ML-r2SCAN+rVV10 predicts that amorphous Te77Bi19B4 oxide (remark: a learned potential made the glass) has an average cation CN of 4.38.
ML-r2SCAN+rVV10 predicts that a-Si–Mg–O–N (34.9 at.% Si, 9.8 at.% Mg, 6.6 at.% O and 48.6 at.% N) (remark: a learned potential made the glass) has an average cation CN of 4.14.
ML-r2SCAN+rVV10 predicts that a-La–Lu–Mg–O (25.8 at.% La, 10.6 at.% Lu, 4.5 at.% Mg and 59.1 at.% O) (remark: a learned potential made the glass) has an average cation CN of 5.98.
ML-r2SCAN+rVV10 predicts that amorphous Bi70Ni30 oxide (remark: a learned potential made the glass) has an average cation CN of 4.85.
ML-r2SCAN+rVV10 predicts that amorphous Si38Al36Y26 oxide (remark: a learned potential made the glass) has an average cation CN of 4.80.
ML-r2SCAN+rVV10 gives a-Si–La–O–N (32.5 at.% Si, 6.2 at.% La, 35.6 at.% O and 25.8 at.% N) (remark: a learned potential made the glass) an average cation CN of 4.45.
ML-r2SCAN+rVV10 gives a-Si–Al–O–N (27.9 at.% Si, 7.9 at.% Al, 57.1 at.% O and 7.1 at.% N) (remark: a learned potential made the glass) an average cation CN of 4.02.
ML-r2SCAN+rVV10 gives a-La–Sr–Al–Zr–O (19.1 at.% La, 9 at.% Sr, 7.3 at.% Al, 5.3 at.% Zr and 59.3 at.% O) (remark: a learned potential made the glass) an average cation CN of 5.98.
ML-r2SCAN+rVV10 predicts that a-Te–Y–La–O (19.5 at.% Te, 9 at.% Y, 7.6 at.% La and 63.9 at.% O) (remark: a learned potential made the glass) has an average cation CN of 5.27.
ML-r2SCAN+rVV10 predicts that amorphous Te73Nb27 oxide (remark: a learned potential made the glass) has an average cation CN of 4.51.
ML-r2SCAN+rVV10 predicts that a-Si–Mg–Ca–O (26.5 at.% Si, 7 at.% Mg, 3.3 at.% Ca and 63.2 at.% O) (remark: a learned potential made the glass) has an average cation CN of 4.28.
ML-r2SCAN+rVV10 predicts that amorphous Hf61Si27Y12 oxynitride with 25% N (remark: a learned potential made the glass) has an average cation CN of 5.57.
ML-r2SCAN+rVV10 gives amorphous Si80Sr17B3 oxynitride with 18% N (remark: a learned potential made the glass) an average cation CN of 4.40.
ML-r2SCAN+rVV10 predicts that a-Ta–Zr–Si–O (14 at.% Ta, 9.3 at.% Zr, 7.8 at.% Si and 69 at.% O) (remark: a learned potential made the glass) has an average cation CN of 5.37.
ML-r2SCAN+rVV10 predicts that amorphous Si53P24Al18Mg5 oxide (remark: a learned potential made the glass) has an average cation CN of 4.07.
ML-r2SCAN+rVV10 predicts that a-Al–Ti–Hf–O (25.6 at.% Al, 6.4 at.% Ti, 5.6 at.% Hf and 62.4 at.% O) (remark: a learned potential made the glass) has an average cation CN of 5.10.
ML-r2SCAN+rVV10 predicts that a-Ga30.3Zr8.1O61.6 (remark: a learned potential made the glass) has an average cation CN of 4.97.
ML-r2SCAN+rVV10 gives amorphous Si79Zr14Ca7 oxynitride with 42% N (remark: a learned potential made the glass) an average cation CN of 4.39.
ML-r2SCAN+rVV10 predicts that amorphous W57Ta43 oxide (remark: a learned potential made the glass) has an average cation CN of 5.29.
ML-r2SCAN+rVV10 predicts that a-Sn–In–Al–O (18.2 at.% Sn, 11.6 at.% In, 6.5 at.% Al and 63.6 at.% O) (remark: a learned potential made the glass) has an average cation CN of 5.62.
ML-r2SCAN+rVV10 predicts that amorphous Nb48Cu29Zr23 oxide (remark: a learned potential made the glass) has an average cation CN of 5.60.
ML-r2SCAN+rVV10 gives a-In–Al–Sn–O (27 at.% In, 7.8 at.% Al, 4.3 at.% Sn and 60.9 at.% O) (remark: a learned potential made the glass) an average cation CN of 5.45.
ML-r2SCAN+rVV10 predicts that a-Sn–P–Al–O (24.1 at.% Sn, 5.6 at.% P, 3.3 at.% Al and 67.1 at.% O) (remark: a learned potential made the glass) has an average cation CN of 5.42.
ML-r2SCAN+rVV10 gives a-Al–K–Sn–O (30.4 at.% Al, 7.6 at.% K, 4.2 at.% Sn and 57.8 at.% O) (remark: a learned potential made the glass) an average cation CN of 5.02.
ML-r2SCAN+rVV10 gives amorphous Y68B32 oxynitride with 12% N (remark: a learned potential made the glass) an average cation CN of 5.41.
ML-r2SCAN+rVV10 predicts that amorphous Si75Se17Al8 oxide (remark: a learned potential made the glass) has an average cation CN of 4.01.
ML-r2SCAN+rVV10 predicts that a-Te22.7Ge10.7O66.7 (remark: a learned potential made the glass) has an average cation CN of 4.18.
ML-r2SCAN+rVV10 gives amorphous Al89Zr11 oxynitride with 25% N (remark: a learned potential made the glass) an average cation CN of 4.55.
ML-r2SCAN+rVV10 gives a-Si–Al–O–N (29.2 at.% Si, 10.8 at.% Al, 31.2 at.% O and 28.8 at.% N) (remark: a learned potential made the glass) an average cation CN of 4.06.
ML-r2SCAN+rVV10 predicts that a-Zn16.9Sn16.1In7.2O59.8 (remark: a learned potential made the glass) has an average cation CN of 5.21.
ML-r2SCAN+rVV10 predicts that amorphous Ti oxynitride with 43% N (remark: a learned potential made the glass) has an average cation CN of 5.31.
ML-r2SCAN+rVV10 predicts that amorphous In63W23Si14 oxide (remark: a learned potential made the glass) has an average cation CN of 5.32.